Rough figures, taken from calculations and perturbed at random

compound; space group; system; theory; remark; result
monoclinic ZrO2; #14; Ga_{Zr}-Ca_{Zr} pair; approximate DFT-HSE06; "the host may rearrange around Ca_Zr–Ga_Zr(0); the host may rearrange around Ca_Zr(0)"; binding energy Eb (> 0 is attractive) for neutral defects 1.55 eV
4H-SiC; -; Ge_{Si}-B_{C} pair; approximate DFT-HSE06; -; binding energy Eb (> 0 is attractive) for B_{C}⁻¹ + Ge_{Si}⁰ ⇌ (B_{C}–Ge_{Si})⁻¹ 0.23 eV
HfO2; Pca21; Mg on Hf's site next to Y on Hf's site; approximate DFT-HSE06; the host may rearrange around Mg_Hf(+1); binding energy Eb (> 0 is attractive) for Mg_{Hf}⁺¹ + Y_{Hf}⁻¹ ⇌ (Mg_{Hf}–Y_{Hf})⁰ 1.09 eV
wurtzite AlN; -; O_{N}-B_{Al} pair; approximate DFT-HSE06; -; binding energy Eb (> 0 is attractive) for B_{Al}⁰ + O_{N}⁺¹ ⇌ (B_{Al}–O_{N})⁺¹ 1.38 eV